Output of a DFT surrogate for possibly hypothetical materials:

Calculations on a Ca(ClO3)2(01-1) slab in P-1, triclinic (from the bulk band edges) with ML-HSE06 yield an ionization potential of 8.77 eV. With ML-r²SCAN+rVV10, we obtain for a C5H16Br2MgO9P2(001) slab in P-1, triclinic (from the bulk band edges) an ionization potential of 6.44 eV. With ML-r2SCAN, we obtain for a Sr2Te2S6(010) slab in P2_1/c, monoclinic (from the bulk band edges) an ionization potential of 5.57 eV. Calculations on the (102) surface of ZnFeO2 in I-42d (from the bulk band edges) with ML-HSE06 yield an ionization potential of 5.34 eV. With ML-HSE06, we obtain for a CaCo2O4(121) slab in Pmmn, orthorhombic (from the bulk band edges) an ionization potential of 6.54 eV. With ML-r²SCAN+rVV10, we obtain for the (001) surface of C4H12HgO10 in P-1 (from the bulk band edges) an ionization potential of 6.74 eV. With ML-r2SCAN, we obtain for a Zn2OSe(101) slab in I-42d, tetragonal (from the bulk band edges) an ionization potential of 6.03 eV. Calculations on a Ba3BAsS7(010) slab in Pnma, orthorhombic (from the bulk band edges) with ML-r²SCAN+rVV10 yield an ionization potential of 5.82 eV. With ML-r²SCAN+rVV10, we obtain for a BaYScTe4(111) slab in P2/m, monoclinic (from the bulk band edges) an ionization potential of 4.73 eV. Calculations on a Pd(SO3)2(10-1) slab in P2_1/c, monoclinic (from the bulk band edges) with ML-r2SCAN yield an ionization potential of 7.89 eV. Calculations on a CuWO4(100) slab in P2/c, monoclinic (from the bulk band edges) with ML-r2SCAN yield an ionization potential of 6.67 eV. With ML-HSE06, we obtain for an Ag2BaGeSe2S2(010) slab in Fmm2, orthorhombic (from the bulk band edges) an ionization potential of 5.38 eV. Calculations on a CuGaSe2(110) slab in I-42d, tetragonal (from the bulk band edges) with ML-r2SCAN yield an ionization potential of 5.06 eV. Calculations on a Ni3ZnO4(001) slab in Pmmm, orthorhombic (from the bulk band edges) with ML-r2SCAN yield an ionization potential of 4.83 eV. Calculations on a Rb2CaH4(0001) slab in R-3c, rhombohedral (from the bulk band edges) with ML-r2SCAN yield an ionization potential of 3.69 eV. Calculations on a MgTi(BO3)2(10-11) slab in R-3, rhombohedral (from the bulk band edges) with ML-HSE06 yield an ionization potential of 8.93 eV. With ML-r2SCAN, we obtain for a CaGa2O4(100) slab in Pna2_1, orthorhombic (from the bulk band edges) an ionization potential of 6.78 eV. With ML-r2SCAN, we obtain for the (10-12) surface of Zn2Pd(SO4)2 in P-62c (from the bulk band edges) an ionization potential of 7.06 eV. With ML-r²SCAN+U, we obtain for a Sr2FeSbO6(111) slab in Fm-3m, cubic (from the bulk band edges) an ionization potential of 4.61 eV. Calculations on a SrZr(AsO4)2(110) slab in C2/m, monoclinic (from the bulk band edges) with ML-HSE06 yield an ionization potential of 8.79 eV. With ML-HSE06, we obtain for an AgC2N3(010) slab in Pnma, orthorhombic (from the bulk band edges) an ionization potential of 7.01 eV. With ML-r2SCAN, we obtain for a TlNdMo2O8(112) slab in P4/nnc, tetragonal (from the bulk band edges) (remark: 4f levels left out) an ionization potential of 7.27 eV. With ML-r²SCAN+rVV10, we obtain for a VCrS8(010) slab in C2/c, monoclinic (from the bulk band edges) an ionization potential of 5.21 eV. With ML-HSE06, we obtain for a MgSm2SiN4(101) slab in I-42m, tetragonal (from the bulk band edges) (remark: 4f levels left out) an ionization potential of 3.64 eV. With ML-HSE06, we obtain for the (100) surface of Y2FS2 in P21/c (from the bulk band edges) an ionization potential of 3.76 eV. Calculations on a Cs6ThMg3MnS12(10-10) slab in P6_3/mmc, hexagonal (from the bulk band edges) with ML-r2SCAN yield an ionization potential of 3.80 eV. Calculations on a KCu2Br3(101) slab in Cmcm, orthorhombic (from the bulk band edges) with ML-HSE06 yield an ionization potential of 5.74 eV. With ML-r²SCAN+U, we obtain for a GeVO4(112) slab in I4_1/a, tetragonal (from the bulk band edges) an ionization potential of 6.63 eV. With ML-HSE06, we obtain for a BaZn4Ge3P2O16(10-2) slab in P2_1, monoclinic (from the bulk band edges) an ionization potential of 8.26 eV. With ML-HSE06, we obtain for the (100) surface of Sr2CaGe2OS6 in P-421m (from the bulk band edges) an ionization potential of 7.30 eV. Calculations on a CaHgCd2S4(010) slab in Ima2, orthorhombic (from the bulk band edges) with ML-r²SCAN+rVV10 yield an ionization potential of 6.22 eV. With ML-r²SCAN+rVV10, we obtain for a HgCd4Se5(100) slab in C2, monoclinic (from the bulk band edges) an ionization potential of 5.81 eV.